| Compound | Space group | Method | HSE06 adsorption energy of F [eV] |
|---|---|---|---|
| AuZnAl4 (111) | F-43m, cubic | an ML model of the study of adsorption in HSE06 (starting from r2SCAN's structures) | -1.70 |